Surrogate-model predictions

Crystal & Space group & Case & Functional & Remark & Result \\
\hline
alpha-Al2O3 & R-3c & Li_Al-V_O complex & ML-HSE06 & - & energy lowering upon pairing, Li_Al(-2) + v_O(0) → Li_Al–v_O(-2) 0.24 eV \\
hexagonal La2O3 & P-3m1 & 1NN complex of Ta on the La sublattice with a single In atom replacing La & surrogate HSE06 & - & pair binding energy at total charge -2 0.41 eV \\
4H-SiC & - & nearest-neighbour configuration of Sn on the C sublattice and a vacancy on the C sublattice & ML-predicted HSE06 & shallow levels aren't counted & energy of the -1/-2 transition above the valence band top 2.84 eV \\
Ge & - & Hf interstitial in the +1 charge state, diamond-cubic & surrogate r2SCAN & - & activation energy for migration 1.86 eV \\
cubic BN & - & substitutional zinc on the boron sublattice paired with a vacancy on the boron site & surrogate HSE06 & shallow levels aren't counted & (0/-1) level measured from the valence band maximum 1.73 eV \\
cuprite Cu2O & - & substitutional arsenic on the oxygen sublattice next to substitutional bromine on the oxygen sublattice & estimated HSE06 & shallow levels aren't counted & transition level above valence band (+1/0) 0.55 eV \\
hafnon, HfSiO4 & - & Al_Si substitution paired with zinc replacing a silicon atom & ML-HSE06 & - & defect-pair binding energy for Al_Si(+1) + Zn_Si(+1) → Al_Si–Zn_Si(+2) 0.45 eV \\
zinc-blende GaAs & - & one S atom in place of a host As atom paired with F occupying one As site at nearest-neighbour distance & surrogate HSE06 & - & binding energy of the pair in charge state -1 1.06 eV \\
zinc-blende CdTe & F-43m & In_Cd substitutional defect next to the Ni_i defect & ML-predicted HSE06 & - & Fermi-level-dependent binding energy at the valence band's top -0.84 eV \\
tetragonal GeO2 & - & extra, interstitial Li atom beside a F interstitial & ML-estimated HSE06 & - & complex binding energy for total charge 0 0.87 eV \\
rhombohedral LaAlO3 & - & substitutional P on the O sublattice next to S on the O site & estimated HSE06 & shallow levels aren't counted & +5/+3 level, VBM-referenced 1.5 eV \\
rutile (TiO2) & - & In_Ti-Zn_Ti complex & ML-HSE06 & shallow levels aren't counted & transition level below conduction band (+1/0) 3.07 eV \\
MgO & Fm-3m & nearest-neighbor pair of a Ni interstitial and Cl on the O site & estimated HSE06 & - & stabilization energy of the pair in Cl_O(+1) + Ni_i(+2) → Cl_O–Ni_i(+3) -0.8 eV \\
HfO2 & P21/c & migration of interstitial Fe, monoclinic, charge 0 & ML-estimated r2SCAN & - & migration barrier 2.32 eV \\
Si & Fd-3m & interstitial vanadium diffusion, diamond-cubic, q=+1 & ML-predicted DFT-r2SCAN & - & migration barrier 1.19 eV \\
ZnSe & F-43m & vacancy-mediated Ni_Zn (V_Zn partner) [-2], zinc-blende & ML-estimated HSE06 & - & hopping barrier for long-range diffusion 1.39 eV \\
β-Ga2O3 & - & complex of barium in place of one gallium atom and indium on the gallium site & ML-estimated HSE06 & - & binding energy of the +1 complex 0.08 eV \\
zinc-blende AlAs & F-43m & In_Al-Ni_i pair & estimated HSE06 & - & binding energy (positive if they attract) (In_Al(0) + Ni_i(0) → In_Al–Ni_i(0)) 0.11 eV \\
In0.5Ga0.5As, with In and Ga in alternate (001) planes (the real alloy is mostly random) & - & W on the Ga site beside Be at an In site & ML-HSE06 & - & fixed-charge binding energy for Be_In(-1) + W_Ga(+1) → Be_In–W_Ga(0) 0.28 eV \\
monoclinic ZrO2 & P21/c & H_i interstitial beside Ba on the Zr site & ML-predicted HSE06 & shallow levels aren't counted & transition level below conduction band (-1/-3) 0.92 eV \\
Si2N2O & Cmc21 & complex of a vacancy on the Si sublattice and Sn on the Si sublattice at nearest-neighbour separation & estimated HSE06 & shallow levels aren't counted & E(-1/-2) − E_VBM 2.8 eV \\
wurtzite ZnO & - & Zr on Zn's site next to interstitial H & ML-predicted HSE06 & shallow levels aren't counted & ε(+3/+1) referenced to the valence band edge 2.26 eV \\
ZnS & F-43m & interstitial Co atoms in charge state +2, zinc-blende & ML-r2SCAN & - & migration barrier 0.52 eV \\
zinc-blende BAs & - & single Ga atom replacing B paired with Si occupying one As site at nearest-neighbour distance & estimated HSE06 & - & complex binding energy, Ga_B(0) + Si_As(-1) + h⁺ → Ga_B–Si_As(0) 0.05 eV \\
α-BeO & - & B-on-Be substitution directly beside Zn on the Be sublattice & ML-HSE06 & - & complex binding energy for total charge -6 -1.36 eV \\
w-AlN & - & Mn-on-Al substitution as a nearest neighbour of substitutional Mn on the Al site & ML-HSE06 & - & binding energy associated with Mn_Al(+1) + Mn_Al(+1) → Mn_Al–Mn_Al(+2) -0.12 eV \\
bixbyite Sc2O3 & - & interstitial W [+2] & ML-r2SCAN & - & migration barrier 2.41 eV \\
TaC & - & vacancy-mediated S_C (V_C partner), rock-salt & ML-predicted r2SCAN & - & migration barrier 3.84 eV \\
tetragonal SrTiO3 & - & Ba_Ti substitutional defect adjacent to La on the Ti sublattice & ML-predicted HSE06 & shallow levels aren't counted & ε(+1/-1) above the valence band maximum 0.65 eV \\
cubic diamond (carbon) & - & vanadium substitutional complexed with a S substitutional & ML-DFT-HSE06 & - & binding energy (positive if they attract) (between neutral defects) 2.24 eV \\
InGaZnO4 & P2/m & diffusing Co interstitials [+1], ordered crystalline & ML-predicted r2SCAN & - & energy barrier for diffusion (excluding formation) 0.54 eV \\
2H-WS2 & P63/mmc & Cu on W's site next to Fe on W's site & estimated HSE06 & - & binding energy associated with Cu_W(-2) + Fe_W(0) → Cu_W–Fe_W(-2) 0.21 eV \\